Surrogate-model predictions

TiB(101)/LaB6(111) stack / ML-r2SCAN+rVV10 / work of interfacial separation 2.94 J/m^2
HfGe2(010)/Ho2O2Se(01-11) stack / ML-r2SCAN+rVV10 (remark: this method failed a lab check: work of separation) / work of interfacial separation 1.58 J/m^2
Li2Se(110)/InP(100) stack / ML-r2SCAN+rVV10 / work of interfacial separation 0.65 J/m^2
TiW(100) [bcc (100)]/LaSF(001) stack / ML-r2SCAN+rVV10 (remark: this method failed a lab check: work of separation) / work of interfacial separation 1.72 J/m^2
Ni(001) on top of BaSO4(100) (baryte structure) / ML-r2SCAN+rVV10 (remark: this method failed a lab check: a work of adhesion's change between two substrates) / work of separation (WoS) 0.71 J/m^2
YSi(010)/Ti5Si4(100) stack / ML-r2SCAN+rVV10 / work of interfacial separation 2.18 J/m^2
CoSi(111)/FeRh(100) stack / ML-r2SCAN+rVV10 / work of interfacial separation 4.21 J/m^2
CuPd(110) on top of ThO2(110) (fluorite structure) / ML-r2SCAN+rVV10 (remark: this method failed a lab check: a work of adhesion's change between two substrates) / work of separation (WoS) 1.41 J/m^2
Mg(10-11)/RbTmS2(10-14) stack / ML-r2SCAN+rVV10 (remark: this method failed a lab check: work of separation) / work of interfacial separation 0.81 J/m^2
Nb4O5(100)/Sb2S3(100) stack / ML-r2SCAN+rVV10 (remark: this method failed a lab check: work of separation) / work of interfacial separation 2.31 J/m^2
Y2BiO2(101)/SrO(100) stack / ML-r2SCAN+rVV10 (remark: this method failed a lab check: work of separation) / work of interfacial separation 1.1 J/m^2
rhombohedral MoS2(0001)/LaGaO3(001) stack / ML-r2SCAN+rVV10 / work of interfacial separation 0.41 J/m^2
Ta3Al2C(100)/HfGeO4(001) stack / ML-r2SCAN+rVV10 (remark: this method failed a lab check: work of separation) / work of interfacial separation 2.38 J/m^2
ThN(100)/Fe3O4(100) stack / ML-r2SCAN+rVV10 / work of interfacial separation 2.93 J/m^2
P4/mmm FeNi(100) on P63/mmc BN(0001) / ML-r2SCAN+rVV10 (remark: this method failed a lab check: work of separation) / work of interfacial separation 0.37 J/m^2
hexagonal C(0001)/cubic CdSe(110) stack / ML-r2SCAN+rVV10 (remark: this method failed a lab check: work of separation) / work of interfacial separation 0.25 J/m^2
bcc W(110)/AgScO2(01-12) stack / ML-r2SCAN+rVV10 (remark: this method failed a lab check: work of separation) / work of interfacial separation 2.42 J/m^2
BaSe3(100)/Sb2TeSe2(0001) stack / ML-r2SCAN+rVV10 / work of interfacial separation 0.32 J/m^2
Ti6Ge5(010)/LiTaO3(11-20) stack / ML-r2SCAN+rVV10 (remark: this method failed a lab check: work of separation) / work of interfacial separation 1.68 J/m^2
Rh(111)/PbTe(110) stack / ML-r2SCAN+rVV10 (remark: this method failed a lab check: work of separation) / work of interfacial separation 1.69 J/m^2
cubic ZnS(110)/Sc2S3(001) stack / ML-r2SCAN+rVV10 / work of interfacial separation 1.19 J/m^2
Cu3Sn(100)/Rh(100) stack / ML-r2SCAN+rVV10 / work of interfacial separation 3.85 J/m^2
Ag(100)/ErSb(100) stack / ML-r2SCAN+rVV10 / work of interfacial separation 1.41 J/m^2
NaI(100)/Hg3S2Cl2(100) stack / ML-r2SCAN+rVV10 / work of interfacial separation 0.47 J/m^2